Estimated by a model fitted to DFT

## baddeleyite-structured ZrO2(111)/Au(001) interface
ML-estimated r2SCAN+rVV10 results
remark: this method failed a lab check: a work of adhesion's change between two substrates
work of separation W_sep: 0.73 J m-2

## cubic ZrN(100)/hexagonal Ho(10-11)
ML-estimated r2SCAN+rVV10 results
work of separation W_sep: 2.22 J m-2

## orthorhombic Cr3C2(001)/tetragonal CdSiAs2(101)
ML-estimated r2SCAN+rVV10 results
remark: this method failed a lab check: work of separation
work of separation W_sep: 2.07 J m-2

## P63/mcm Nb5N6(0001) on Cmc21 Al4CO4(110)
ML-estimated r2SCAN+rVV10 results
remark: this method failed a lab check: work of separation
work of separation W_sep: 2.03 J m-2

## trigonal CaMg2Sb2(10-11)/tetragonal NiF2(101)
ML-estimated r2SCAN+rVV10 results
work of separation W_sep: 0.76 J m-2

## CaCu5-type ThIr5(10-10)/rhombohedral InF3(01-12)
ML-estimated r2SCAN+rVV10 results
remark: this method failed a lab check: work of separation
work of separation W_sep: 2.51 J m-2

## cubic LaTe(100)/tetragonal AgAlS2(110)
ML-estimated r2SCAN+rVV10 results
remark: this method failed a lab check: work of separation
work of separation W_sep: 0.88 J m-2

## bcc Nb(100)/trigonal Ta2C(01-11)
ML-estimated r2SCAN+rVV10 results
work of separation W_sep: 4.09 J m-2

## hexagonal Sc5Si3(10-10)/NiAs-type RhTe(10-10)
ML-estimated r2SCAN+rVV10 results
work of separation W_sep: 2.48 J m-2

## orthorhombic ZrSi(111)/hexagonal PdTe(10-11)
ML-estimated r2SCAN+rVV10 results
work of separation W_sep: 2.06 J m-2

## tetragonal Ba2ZnN2(101)/rhombohedral KLaTe2(0001)
ML-estimated r2SCAN+rVV10 results
work of separation W_sep: 0.74 J m-2

## Pnma LaGaO3(100) on F-43m SiC(110)
ML-estimated r2SCAN+rVV10 results
work of separation W_sep: 3.6 J m-2

## Pnma CaH2(001) on Fddd Ag2SO4(001)
ML-estimated r2SCAN+rVV10 results
work of separation W_sep: 1.41 J m-2

## Mo2C(110)/Ce(111) interface
ML-estimated r2SCAN+rVV10 results
remark: this method has passed no lab check, and failed one on pairs that react
work of separation W_sep: 3.99 J m-2

## bcc Ta(100)/cubic TmAu(100)
ML-estimated r2SCAN+rVV10 results
work of separation W_sep: 3.46 J m-2

## P42/mmc PtS(101) on Pnma Sr3SiO(001)
ML-estimated r2SCAN+rVV10 results
work of separation W_sep: 1.87 J m-2

## corundum-structured Ga2O3(0001)/K(110) interface
ML-estimated r2SCAN+rVV10 results
remark: this method failed a lab check: a work of adhesion's change between two substrates
work of separation W_sep: 1.38 J m-2

## hcp Lu(0001)/cubic RbH(100)
ML-estimated r2SCAN+rVV10 results
remark: this method failed a lab check: work of separation
work of separation W_sep: 1.01 J m-2

## body-centered tetragonal In(101)/monoclinic AlGa3N4(010) [wurtzite (11-20)]
ML-estimated r2SCAN+rVV10 results
remark: this method failed a lab check: work of separation
work of separation W_sep: 1.15 J m-2

## η′-Cu6Sn5(001)/cubic Nb3Pt(100)
ML-estimated r2SCAN+rVV10 results
work of separation W_sep: 3.42 J m-2

## hexagonal NbSe2(0001)/trigonal La2O2S(0001)
ML-estimated r2SCAN+rVV10 results
remark: this method failed a lab check: work of separation
work of separation W_sep: 0.5 J m-2

## perovskite LaRhO3(100)/perovskite KMgH3(110)
ML-estimated r2SCAN+rVV10 results
work of separation W_sep: 2.93 J m-2

## Pnma PdSi(011) on Fm-3m ScSb(100)
ML-estimated r2SCAN+rVV10 results
work of separation W_sep: 1.31 J m-2

## orthorhombic Y3Ge4(001)/rhombohedral RbHoO2(10-11)
ML-estimated r2SCAN+rVV10 results
remark: this method failed a lab check: work of separation
work of separation W_sep: 1.12 J m-2